Estimates for ideal, clean interfaces

| Crystal | Method | Remark | Work of separation [J/m²] |
|---|---|---|---|
| PtSi(100) grown on NiAs(101̄0) | estimated r²SCAN+rVV10 | - | 1.97 |
| Hf(0001)–Zr-terminated orthorhombic perovskite-structured CaZrO₃(010) interface | estimated r²SCAN+rVV10 | this method failed a lab check: a work of adhesion's change between two substrates | 2.18 |
| NbP(103) grown on Ca₂Ge(001) | estimated r²SCAN+rVV10 | this method failed a lab check: work of separation | 1.88 |
| CsCl(110) grown on InSe(0001) (P6₃/mmc) | estimated r²SCAN+rVV10 | - | 0.19 |
| LiTl(110) grown on Ni₂Si(100) | estimated r²SCAN+rVV10 | - | 2.11 |
| P63/mmc Ti(10-10) on I4/mmm Ba2ZrO4(001) | estimated r²SCAN+rVV10 | this method failed a lab check: work of separation | 1.85 |
| Pt₂Si(101) grown on Nb₃B₄(001) | estimated r²SCAN+rVV10 | - | 4.08 |
| TaRu(110) grown on Pt(100) | estimated r²SCAN+rVV10 | - | 6.38 |
| MgB₂(101̄0) grown on cubic BN(100) | estimated r²SCAN+rVV10 | this method failed a lab check: work of separation | 4.17 |
| LaTe(100) grown on TaC(100) | estimated r²SCAN+rVV10 | - | 1.41 |
| Fm-3m Ag(110) on P6/mmm YGa2(10-11) | estimated r²SCAN+rVV10 | - | 2.12 |
| Os(0001) grown on Na₂HgO₂(001) | estimated r²SCAN+rVV10 | this method failed a lab check: work of separation | 0.75 |
| RuAl(110)–rutile-structured OsO₂(110) interface | estimated r²SCAN+rVV10 | this method has passed no lab check, and failed one on pairs that react | 2.78 |
| Ru₂B₃(101̄2) grown on PbZrO₃(011) | estimated r²SCAN+rVV10 | this method failed a lab check: work of separation | 1.79 |
| K₂Se₃(110) grown on LiO(101̄0) | estimated r²SCAN+rVV10 | - | 0.53 |
| P63/mmc CrSb(10-10) on Pnma Co2Si(101) | estimated r²SCAN+rVV10 | - | 2.8 |
| Mo₅Si₃(101) grown on ZnPtF₆(011̄2) | estimated r²SCAN+rVV10 | this method failed a lab check: work of separation | 3.1 |
| ZrSi₂(010) grown on cubic GeTe(100) | estimated r²SCAN+rVV10 | this method failed a lab check: work of separation | 1.93 |
| ZrIr₃(111) grown on MgCu₂(111) | estimated r²SCAN+rVV10 | - | 4.02 |
| P42/mnm IrO2(100) on Fm-3m TiC(100) | estimated r²SCAN+rVV10 | - | 3.04 |
| Ni₃S₂(101̄1) grown on VB(010) | estimated r²SCAN+rVV10 | - | 3.47 |
| NiSb(101̄0) grown on Ag₃AsS₄(010) | estimated r²SCAN+rVV10 | this method failed a lab check: work of separation | 0.49 |
| Ti₅Se₄(110) grown on hexagonal MoTe₂(0001) | estimated r²SCAN+rVV10 | this method failed a lab check: work of separation | 0.42 |
| TiC(100) grown on BaPd(010) | estimated r²SCAN+rVV10 | - | 1.05 |
| Immm V3B4(001) on P-3m1 Sb2Te(0001) | estimated r²SCAN+rVV10 | - | 2.24 |
| Rh(111)–MnP-structured NiGe(011) interface | estimated r²SCAN+rVV10 | this method has passed no lab check, and failed one on pairs that react | 3.35 |
| P63/mmc Dy(10-10) on I4/mcm TiSb2(110) | estimated r²SCAN+rVV10 | - | 2.51 |
| PrPt₂(100) grown on BaWO₄(001) | estimated r²SCAN+rVV10 | this method failed a lab check: work of separation | 1.3 |
| Ti₂GaN(0001) grown on Dy(0001) | estimated r²SCAN+rVV10 | - | 3.11 |
| α-W(110) grown on NiAl(111) | estimated r²SCAN+rVV10 | - | 4.45 |
| ThRh₃(100) grown on AgCuS(010) | estimated r²SCAN+rVV10 | this method failed a lab check: work of separation | 3.31 |
| LaSn₃(110) grown on Pb(111) | estimated r²SCAN+rVV10 | - | 1.06 |